Surrogate-model predictions

Compound & Space group & Case & Theory & Result \\
\hline
SiC & F$\bar{4}$3m & interstitial chromium (Cr$_\text{i}$) diffusion, 3C, neutral & estimated r²SCAN & migration barrier 3.05 eV \\
GaAs & - & arsenic self-interstitial next to a lutetium-for-gallium substitution & surrogate HSE & binding energy ((Lu$_\text{Ga}$–As$_\text{i}$)′ formed from Lu$_\text{Ga}^{×}$ + As$_\text{i}$′, > 0 is attractive) 0.36 eV \\
α-quartz GeO$_2$ & - & vanadium interstitial defect next to a gallium-for-oxygen substitution & ML-HSE & binding energy (neutral defects, > 0 is attractive) 3.32 eV \\
theta-Al$_2$O$_3$ & - & titanium-for-aluminum substitution next to a selenium-for-oxygen substitution & ML-HSE & binding energy (E$_F$ = E$_v$ + E$_g$/2, > 0 is attractive) 0.29 eV \\